1. Fm-3m rhodium(111) covered by Fm-3m argon(100): ML-r2SCAN+rVV10 (remark: this method failed a lab check) work of separation 0.31 J/m^2
2. Fddd titanium digermanide (001) covered by P4/mmm TiAlN2(001) [rock salt (100)], fit 2: ML-r2SCAN+rVV10 (remark: this method failed a lab check) work of separation 2.49 J/m^2
3. I4_1/amd calcium chromate (100) covered by Fd-3m NdPt2(100): ML-r2SCAN+rVV10 (remark: this method failed a lab check) work of separation 2.08 J/m^2
4. Pca2_1 zirconia(110) covered by Fm-3m lead sulfide (110), fit 2: ML-r2SCAN+rVV10 (remark: this method failed a lab check) work of separation 0.96 J/m^2
5. R-3m barium hexafluorogermanate (11-20) covered by P-3m1 Ba5Nb4O15(0001): ML-r2SCAN+rVV10 (remark: this method failed a lab check) work of separation 0.46 J/m^2
6. P4_2/nmc zirconia(100) covered by Pm-3m TiIr3(100): ML-r2SCAN+rVV10 (remark: this method failed a lab check) work of separation 2.28 J/m^2
7. F-43m indium phosphide (100) covered by P2_1/m Bi2In4S9(001): ML-r2SCAN+rVV10 (remark: this method failed a lab check) work of separation 0.95 J/m^2
8. Ia-3 dysprosium oxide (110) covered by I4/mmm molybdenum disilicide (001): ML-r2SCAN+rVV10 (remark: this method failed a lab check) work of separation 1.56 J/m^2
9. Pna2_1 beryllium silicon nitride (010) covered by P6_3/mmc BaAgP(11-20): ML-r2SCAN+rVV10 (remark: this method failed a lab check) work of separation 1.25 J/m^2
10. P4/nmm SmSF(001) on R-3m B13C2(0001): ML-r2SCAN+rVV10 (remark: this method failed a lab check) work of separation 1.90 J/m^2
11. P-3m1 La2O2Se(0001) on Cmcm HfGe2(021): ML-r2SCAN+rVV10 (remark: this method failed a lab check) work of separation 0.96 J/m^2
12. Fm-3m copper(100) covered by Im-3m lithium(110): ML-r2SCAN+rVV10 (remark: this method failed a lab check) work of separation 2.07 J/m^2
13. P42/mnm CoF2(100) on P63/mmc CuScO2(11-20): ML-r2SCAN+rVV10 (remark: this method failed a lab check) work of separation 1.20 J/m^2
14. P4/nmm lanthanum copper oxysulfide (102) covered by Pm-3m cesium lead fluoride (110): ML-r2SCAN+rVV10 (remark: this method failed a lab check) work of separation 0.67 J/m^2
15. Im-3m tungsten(110) covered by Fm-3m aluminum(100): ML-r2SCAN+rVV10 (remark: this method failed a lab check) work of separation 4.30 J/m^2
16. Fm-3m DyH2(111) on P42/mnm SnO2(100): ML-r2SCAN+rVV10 (remark: this method failed a lab check) work of separation 3.13 J/m^2
17. I4/mcm ditantalum boride (001) covered by Fm-3m platinum(100), fit 2: ML-r2SCAN+rVV10 (remark: this method failed a lab check) work of separation 6.76 J/m^2
18. Im-3m tungsten(111) covered by I-43m Pd16S7(110), fit 4: ML-r2SCAN+rVV10 (remark: this method failed a lab check) work of separation 4.63 J/m^2
19. P-3m1 titanium ditelluride (0001) covered by R32 trinickel diselenide (10-11): ML-r2SCAN+rVV10 (remark: this method failed a lab check) work of separation 0.49 J/m^2
20. Pm-3m CoGa(110) on I4/mmm Ba2ZnN2(001): ML-r2SCAN+rVV10 (remark: this method failed a lab check) work of separation 0.87 J/m^2
21. Pm-3m lanthanum aluminate (100) covered by I4_1/amd tin(101): ML-r2SCAN+rVV10 (remark: this method failed a lab check) work of separation 0.94 J/m^2
22. Pnnm iron diarsenide (101) covered by Pmn2_1 AgCu2PS4(110): ML-r2SCAN+rVV10 (remark: this method failed a lab check) work of separation 0.79 J/m^2
23. F-43m beryllium telluride (110) covered by Fd-3m cobalt aluminate (100): ML-r2SCAN+rVV10 (remark: this method failed a lab check) work of separation 1.86 J/m^2
24. Pm-3m ruthenium aluminide (110) covered by Fm-3m aluminum(110): ML-r2SCAN+rVV10 (remark: this method failed a lab check) work of separation 4.06 J/m^2